Estimated by a model fitted to DFT

Compound  Theory  Remark  Separation work [J/m²]
Pm-3n V3Si(100) on F-43m BAs(100)  ML-r2SCAN+rVV10  this method failed a lab check: work of separation  3.13
cubic thorium mononitride (100)/tetragonal titanium aluminide (001)  ML-r2SCAN+rVV10  -  2.65
cubic scandium arsenide (100)/cubic TaIr3 (111)  ML-r2SCAN+rVV10  -  2.78
hexagonal close-packed osmium (10-10)/hexagonal Ta4AlC3 (0001)  ML-r2SCAN+rVV10  -  6.27
tetragonal BaNb4O6 (001)/hexagonal Zr3Al3C5 (0001)  ML-r2SCAN+rVV10  -  2.08
face-centered cubic palladium (110)/monoclinic lanthanum tantalate (100)  ML-r2SCAN+rVV10  this method failed a lab check: work of separation  1.51
tetragonal yttrium disilicide (103)/tetragonal MnPd (110)  ML-r2SCAN+rVV10  -  2.92
cubic lutetium titanate (100)/orthorhombic inverse perovskite Sr3SiO (010)  ML-r2SCAN+rVV10  -  2.26